{"compound": "LiThCu4", "space_group": "Cmmm", "system": "(120) surface", "method": "ML-r2SCAN meta-GGA", "specific surface energy [J/m2]": 1.28}
{"compound": "Co32Fe25Ta24B19 metallic glass", "method": "ML-r2SCAN meta-GGA", "remark": "a learned potential made the glass", "formation energy per atom [eV/atom]": -0.03}
{"compound": "Ag2PS3", "space_group": "P21/c", "system": "neutral S vacancy, S-rich", "method": "ML-r2SCAN meta-GGA", "defect formation enthalpy ΔHf [eV]": 1.25}
{"compound": "orthorhombic ordered Sn0.25Ge0.75Se", "space_group": "Pmn2_1", "system": "substitutional chromium impurity at the germanium site", "method": "an ML model of the study of a defect (r2SCAN, against HSE06's band edges)", "remark": "further charges may be stable", "defect formation energy for a midgap Fermi level, minimized over the allowed atomic chemical potentials [eV]": 0.91}
{"compound": "monoclinic yttrium polyphosphate", "space_group": "Cc", "method": "ML-r2SCAN meta-GGA", "me* [m_0]": 0.58}
{"compound": "W82Ta18 metallic glass", "method": "ML-r2SCAN meta-GGA", "remark": "a learned potential made the glass; the modulus is about 15% above a fully relaxed glass's", "Young's modulus of elasticity [GPa]": 215}
{"compound": "tetragonal Ta6ZrRh", "space_group": "I4/mmm", "method": "ML-r2SCAN meta-GGA", "rigidity modulus [GPa]": 69}
{"compound": "monoclinic Zr2I3", "space_group": "C2/m", "system": "(2 0 1) surface plane", "method": "ML-DFT (PBEsol)", "WF [eV]": 3.81}